Estimated by a model fitted to DFT

ML-HSE06 gives W on In's site next to interstitial Cl in bixbyite In2O3 (Ia-3) a stabilization energy of the pair in W_In(+3) + Cl_i(+1) + e⁻ → W_In–Cl_i(+3) of -0.51 eV.

ML-HSE06 gives a nearest-neighbor pair of an extra, interstitial fluorine atom and tantalum on the gallium site in zinc-blende GaSb a binding energy (positive if they attract) (Ta_Ga(0) + F_i(-1) → Ta_Ga–F_i(-1)) of 0.22 eV.

surrogate DFT (r2SCAN) gives interstitial vanadium diffusion in zircon-type ZrSiO4 (q = +1) a migration barrier of 0.72 eV.

estimated HSE06 predicts that a Sn_Al substitution paired with a V_O vacancy in θ-Al2O3 has a binding energy (positive if they attract) (Fermi level at mid-gap) of 1.77 eV.

estimated HSE06 gives the As-on-La substitution in the first coordination shell of the Nb_La substitutional defect in rhombohedral LaAlO3 a charge-conserving binding energy for As_La(0) + Nb_La(+1) → As_La–Nb_La(+1) of 0.5 eV.

estimated r2SCAN predicts that vacancy-mediated Fe_Zr (V_Zr partner) with charge -4 in monoclinic ZrO2 has a migration enthalpy of 2.44 eV.

estimated HSE06 predicts that interstitial Cu with a single Al atom replacing Ti as its nearest neighbour in rutile TiO2 has a binding energy of the complex formed via Al_Ti(-1) + Cu_i(+2) → Al_Ti–Cu_i(+1) of 0.41 eV.

ML-predicted HSE06 gives a complex of a missing Si atom and a Cr atom at an interstitial site in zinc-blende SiGe (F-43m) (an ordered alloy) (remark: shallow levels aren't counted) a +1/0 ionization level above the VBM of 0.07 eV.

ML-HSE06 gives the Cl_i-Li_i pair in diamond cubic Si (Fd-3m) (remark: shallow levels aren't counted) a +2/+1 ionization level above the VBM of 0.67 eV.

estimated HSE06 gives Cd on Ga's site next to Cu on Ga's site in zinc-blende GaAs a complex binding energy for total charge -2 of -0.16 eV.

surrogate HSE06 gives B on Si's site next to interstitial Li in 4H-SiC (P63mc) a binding energy (positive if they attract) (B_Si(-1) + Li_i(+1) → B_Si–Li_i(0)) of 1.28 eV.

ML-predicted HSE06 predicts that a vacancy on the B site beside In substituting for B in cubic BN has a fixed-charge binding energy for In_B(0) + v_B(+1) → In_B–v_B(+1) of 1.99 eV.

ML-HSE06 predicts that the Cd_Al substitutional defect and Ca occupying one Al site side by side in wurtzite AlN (remark: shallow levels aren't counted) has an energy of the 0/-1 transition above the valence band top of 0.93 eV.

surrogate HSE06 predicts that Sc on Ge's site next to Si on Ge's site in rutile GeO2 has a binding energy (positive if they attract) (between neutral defects) of 0.26 eV.

estimated r²SCAN gives diffusion of interstitial vanadium in wurtzite BeO (P63mc) (2+ charge state) a migration barrier of 1.83 eV.

surrogate HSE06 predicts that the Se_As substitutional defect with interstitial Li as its nearest neighbour in cubic BAs (remark: shallow levels aren't counted) has a ε(+2/0) above the valence band maximum of 1.08 eV.